Predictions of a model fitted to DFT for known or invented materials

La5B4 in Pnma by ML-DFT (r2SCAN) → density ρ 5.92 g/cm³
Ba3CdCo2O6 in C2 by ML-r²SCAN+U → transverse contraction ratio 0.326
AgCrSnTe4 in P2 by ML-DFT (r2SCAN) → largest local spin moment inside an integration sphere 3.16 Bohr magnetons
Zr6Sn4Ge4Pb10O37 in R-3 by ML-r²SCAN+SOC → r²SCAN energy gap with spin-orbit interaction 2.85 eV